Properties predicted by machine learning

When MgCoAl4 (space group Cmcm) is calculated with ML-DFT (r2SCAN), the Debye characteristic temperature is 509 K.

We ran ML-r²SCAN+rVV10 on tetragonal Ba2Hf6BCl17 (space group I4/m, No. 87) and found that its Debye characteristic temperature is 213 K.

We ran ML-DFT (r2SCAN) on tetragonal CaLaIr4Al4 (space group P4/mmm, No. 123) and found that its Debye characteristic temperature is 310 K.

We ran ML-DFT (r2SCAN) on hexagonal BaNi3Si2 (space group P63/mmc, No. 194) and found that its Debye characteristic temperature is 330 K.

When hexagonal Er2Cu6Ge3 (space group P-62m, No. 189) is calculated with ML-DFT (r2SCAN), the Debye characteristic temperature is 307 K.

When orthorhombic BaAg2GeSe4 (space group Ama2, No. 40) is calculated with ML-r²SCAN+rVV10, the Debye characteristic temperature is 189 K.

When Sr2CuSb2 (space group Ibam) is calculated with ML-r²SCAN+rVV10, the Debye characteristic temperature is 217 K.

When orthorhombic Y2GeAs (space group Cmcm, No. 63) is calculated with ML-r²SCAN+rVV10, the Debye characteristic temperature is 352 K.

We ran ML-DFT (r2SCAN) on tetragonal CaGaSi (space group P4/nmm, No. 129) and found that its Debye characteristic temperature is 384 K.

We ran ML-DFT (r2SCAN) on tetragonal TiPt4Zn3 (space group I4/mmm, No. 139) and found that its Debye characteristic temperature is 319 K.

We ran ML-DFT (r2SCAN) on Nb5VNi2 (space group P-4m2) and found that its Debye characteristic temperature is 408 K.

We ran ML-r²SCAN+U on Ni12Fe8Se27 (space group P-1) and found that its Debye characteristic temperature is 274 K.

We ran ML-r²SCAN+rVV10 on orthorhombic Sr6SbS4 (space group Cmcm, No. 63) and found that its Debye characteristic temperature is 281 K.

When triclinic Gd3Pd4Pt8Rh8 (space group P1, No. 1) is calculated with ML-DFT (r2SCAN), the Debye characteristic temperature is 300 K.

We ran ML-DFT (r2SCAN) on orthorhombic RhOF (space group Fddd, No. 70) and found that its Debye characteristic temperature is 424 K.

We ran ML-DFT (r2SCAN) on Pd5InAs (space group P4/mmm) and found that its Debye characteristic temperature is 310 K.